# Output of a DFT surrogate for possibly hypothetical materials

Crystal & Space group & Theory & Daylight through a 10 nm film [%] \\
\hline
SrNiPtGa2 & P4/nmm & ML-r²SCAN & 31 \\
ZnRuNiZr & F-43m & ML-r²SCAN & 26 \\
Hf6InBi2 & I4/mmm & ML-r²SCAN & 24 \\
Zr14HfLu2C14 & P-3 & ML-r²SCAN & 33 \\